Formula & Space group & Functional & Result \\
\hline
orthorhombic Sr$_{3}$Mg$_{4}$In$_{4}$ & Immm & ML-r²SCAN & C$_{13}$ 20 GPa \\
triclinic Ca$_{4}$Zn$_{3}$Bi$_{8}$ & P-1 & ML-r²SCAN+rVV10 & C$_{11}$ 68 GPa \\
Ti24Ag8NCl3O4 & Fmm2 & ML-r²SCAN & lateral contraction ratio ν 0.31 \\
tetragonal Zr$_{5}$Li$_{4}$Rh & P4/mmm & ML-r²SCAN & DOS(E$_{F}$) 0.70 per eV per atom \\